Properties predicted by machine learning for real and hypothetical materials (not first-principles results):

Task: estimate the ML-DFT (r2SCAN) result for amorphous N30Zr27Ni32Ta11 (remark: a learned potential made the glass).
Answer: mass density ρ_m 8.5 g/cm³